Estimates, from a fitted model

Columns: ML-estimated energy gap [eV]; ML-estimated atomic volume Ω [Å³]; ML-estimated Young's modulus [GPa]; ML-estimated energy of formation [eV per atom]; ML-estimated Debye θ [K]
Nd₄Ge₀.₀₈Si₀.₉₂O₈: 5.35, 14.5, 149, -3.67, 400
Li₀.₉₅Zn₀.₀₇Ge₁.₉₃Ga₀.₀₅N₃: 3.77, 11.3, 212, -0.50, 630
Y₃AlFeS₇: 1.46, 20, 83, -1.87, 327
La5Cd6S7N4: 2.02, 21, 87, -1.39, 263
BiScS3: 1.21, 23, 61, -1.22, 238
Cu₁.₉₅Zn₀.₉₈Cd₀.₀₂Ge₀.₃₇Si₀.₆₄Se₄: 1.76, 21, 75, -0.48, 267
CuGe₀.₂₃Cr₀.₇₇Se₂ (No. 122): 0.84, 20, 71, -0.48, 237
YWN₃: 2.02, 14.3, 144, -1.06, 370
Cd₀.₈Ni₀.₂Se: 1.36, 25, 43.8, -0.59, 182
CoV(TeO₄)₂: 2.18, 12.8, 99, -1.52, 364
Er4FeSb2Se10: 0.72, 24, 63, -1.30, 211
SiBiS₃: 1.33, 24, 43.5, -0.58, 219
Zn₂SnSe₄: 1.77, 25, 54, -0.66, 227
Cs₂.₂₅Na₀.₇₅GdS₃O₁₂: 6.06, 16.6, 44.3, -2.25, 278
AgY₀.₉Ga₀.₁Te₂: 1.11, 29, 53, -0.98, 190
Na₂Al₂SnSe₆: 2.36, 28, 26.2, -0.98, 181
Dy3InS6: 2.07, 22, 85, -1.93, 274
Zr₁.₈₆Ge₀.₁₅Cu₀.₈₅S₄: 1.19, 20, 85, -1.50, 310
RbTlI₄: 1.85, 44, 12.1, -0.79, 91.1
Ca₅In₆Se₂O₂₀: 3.78, 12.9, 130, -2.19, 420
ZnAl₄P₄Se: 2.36, 21, 113, -0.81, 434
KLi₂BS₃: 3.89, 21, 25.9, -1.21, 275
Bi₄MgTe₆.₂₅Se₀.₇₅: 0.34, 32, 50, -0.34, 164
Rb₂SnBr₅.₇I₀.₃: 2.50, 35, 16.1, -1.41, 125
Ba₀.₀₈Sr₁.₉₂NiO₄.₁₅: 0.91, 13.4, 136, -2.20, 416
Cs₂Gd₂Sb₂Se₉: 1.46, 31, 30.0, -1.13, 155
Cu₂.₀₆Zn₀.₉₇₉₂Mg₀.₀₄₀₈Ge₀.₅₇Si₀.₄₁Se₄: 1.58, 22, 73, -0.47, 267
Zn₀.₈₅Cd₀.₁₅Se: 2.44, 24, 70, -0.84, 254
K0.1Cs0.9GeCl3: 3.63, 33, 17.3, -1.53, 158
Ba₂TbGaSe₀.₀₂Te₄.₉₈: 1.08, 35, 43.2, -1.47, 173
BaAg₀.₂Au₁.₈S₂ (No. 141): 2.41, 26, 32.3, -0.98, 136
CdAgPS₄ (No. 33): 2.70, 22, 45.0, -0.47, 228